Ge3Co2Ir3 [No. 47] by ML-r2SCAN meta-GGA → transport spin polarisation 23 %
Ni4Zn [No. 87] by ML-r2SCAN meta-GGA → transport spin polarisation 63 %
V2WRe [No. 225] by ML-r2SCAN meta-GGA → transport spin polarisation -17 %
CoOsRh [No. 12] by ML-r2SCAN meta-GGA → transport spin polarisation -9 %